Zr3Fe6Ge5 (space group No. 2) by ML-r2SCAN (remark: without LO-TO splitting) -> ω_max(Γ) 306 1/cm
Hf5Fe4Zn (space group No. 123), neutral V_Hf center, hafnium chemical potential at its upper limit by ML-r2SCAN -> formation energy 2.57 eV
Zn16.2Si11.4W7.4Mg1.8O63.1 glass by ML-r²SCAN with HSE06's shift (remark: a learned potential made the glass; this method failed a lab check) -> estimated Tauc gap 4.44 eV
iron-cobalt-indium-phosphorus glass (58 at.% Fe, 17 at.% Co, 7 at.% In and 18 at.% P) by ML-r2SCAN (remark: a learned potential made the glass) -> ΔE_form -0.07 eV/atom
Zn2SrCaSe4 (space group No. 10), (111) surface, from the bulk band edges by ML-HSE06 -> valence band maximum below the vacuum level 5.34 eV
LaSbPRh5 (space group No. 187) by ML-r2SCAN -> plasma frequency ω_p 3.27 eV
Cd2NiWO6 (space group Fm-3m) by ML-r²SCAN+U -> mean linear CTE at 300 K 9.8 ppm/K
monolayer HfS2 on Sb(01-12) by ML-r²SCAN+rVV10 with HSE06 band edges (remark: this method failed a lab check) -> E_c − E_F at the interface 0.25 eV
GaAlTe3 (space group No. 9), (010) surface by ML-r2SCAN -> E_surf 0.34 J m-2
Rb4Tm2Ni4Pt2S11 (space group No. 156) by ML-r2SCAN -> bulk modulus K 43.0 GPa
Pd(111) contact to 1L PbI2 by ML-r²SCAN+rVV10 -> energy per unit area to separate the interface into unrelaxed slabs 1.11 J m-2
RbRhP (space group No. 129), (001) surface by ML-r2SCAN -> work function φ 2.53 eV